Estimated by a model fitted to DFT

formula	method	remark	work of separation [J/m²]
trigonal Ag2F(10-10)/orthorhombic Sr2Ta2O7(010)	ML-estimated r2SCAN+rVV10	this method failed a lab check: work of separation	0.96
Ca(001) on VN(110) (rock salt structure)	ML-estimated r2SCAN+rVV10	this method has passed no lab check, and failed one on pairs that react	2.62
tetragonal W5Si3(110)/monoclinic NbAs2(001)	ML-estimated r2SCAN+rVV10	-	3.7
P-6m2 NbN(10-12) on Pm-3m BaZrO3(100)	ML-estimated r2SCAN+rVV10	this method failed a lab check: work of separation	2.48
cubic TbZn(100)/orthorhombic Ni2Si(101)	ML-estimated r2SCAN+rVV10	-	3.71
cubic Au(110)/tetragonal Pt2Si(101)	ML-estimated r2SCAN+rVV10	-	2.4
cubic HoTe(100)/tetragonal AgLaOS(102)	ML-estimated r2SCAN+rVV10	this method failed a lab check: work of separation	0.99
orthorhombic LaInO3(100)/orthorhombic SrZnO2(001)	ML-estimated r2SCAN+rVV10	-	1.99
cubic Ta3Al2C(110)/cubic SrTl(110)	ML-estimated r2SCAN+rVV10	-	2.23
orthorhombic AuSn4(010)/cubic Pb(111)	ML-estimated r2SCAN+rVV10	-	0.96
Sr(111) on a β-gallia-type Ga2O3(010) substrate	ML-estimated r2SCAN+rVV10	this method failed a lab check: a work of adhesion's change between two substrates	2.95
hexagonal Be(0001)/hexagonal WN(10-10)	ML-estimated r2SCAN+rVV10	-	1.91
Fm-3m ErSb(100) on Pnma MoGe2(100)	ML-estimated r2SCAN+rVV10	-	1.51
orthorhombic TaIrTe4(001)/cubic Na(110)	ML-estimated r2SCAN+rVV10	-	0.87
trigonal Sc2C(0001)/cubic PtIn2(111)	ML-estimated r2SCAN+rVV10	-	2.29
Pm-3m CuAu3(111) on I4/mcm Ta5Ge3(110)	ML-estimated r2SCAN+rVV10	-	3.64
cubic Cu(100)/tetragonal CuAu(101)	ML-estimated r2SCAN+rVV10	-	3.21
Ni(111) on a B-terminated MoB2(0001) substrate	ML-estimated r2SCAN+rVV10	this method has passed no lab check, and failed one on pairs that react	4.54
orthorhombic SrRuO3(100)/cubic ScPd3(110)	ML-estimated r2SCAN+rVV10	-	2.91
Fm-3m Ag(110) on Fm-3m Li3Sb(110)	ML-estimated r2SCAN+rVV10	this method failed a lab check: work of separation	1.25
cubic YPo(100)/cubic Ag(100)	ML-estimated r2SCAN+rVV10	-	1.26
Bi(0001) on BN(110) (zinc blende structure)	ML-estimated r2SCAN+rVV10	this method failed its lab check	0.45
cubic Au(110)/W(110) (Pm-3n)	ML-estimated r2SCAN+rVV10	-	4.12
tetragonal CuInTe2(001)/cubic MgSe2(100)	ML-estimated r2SCAN+rVV10	-	0.42